Estimates for ideal, clean interfaces

We ran estimated r2SCAN+rVV10 on a Ca$_{2}$Ge(001) (Pnma)/CdTe(111)B (F$\bar{4}$3m) junction and found that its work of separation is 1.23 J/m^2. We ran estimated r2SCAN+rVV10 on a Mo$_{3}$Ge(100) (Pm$\bar{3}$n)/TmAu(100) (Pm$\bar{3}$m) junction and found that its work of separation is 3.76 J/m^2.